At the ML-r²SCAN+rVV10 level, TiN(001) on Mo-ended MoC(0001) (tungsten carbide structure) (remark: this method failed a lab check) shows a work of separation of 2.71 J/m2.

According to ML-r²SCAN+rVV10, Ni(001)/Hf-ended HfB2(0001) (remark: this method failed a lab check) has a work of separation of 5.51 J/m2.

At the ML-r²SCAN+rVV10 level, Rh(001) on TiC(001) (rock salt structure) (remark: this method failed a lab check) shows a work of separation of 3.97 J/m2.

According to ML-r²SCAN+rVV10, Ir(001)/Mo2N(001) (remark: this method failed a lab check) has a work of separation of 4.72 J/m2.